Estimates from a network trained on simulations for real and hypothetical materials (not simulated directly).

When amorphous B0.1C0.53N0.07H0.3 (density 2.918 g/cm³) is calculated with ML-r²SCAN+rVV10 (remark: a learned potential made the glass), the tensile modulus is 551 GPa. When amorphous Fe80H20 (density 2.170 g/cm³) is calculated with ML-r²SCAN+rVV10 (remark: a learned potential made the glass), the tensile modulus is 166 GPa.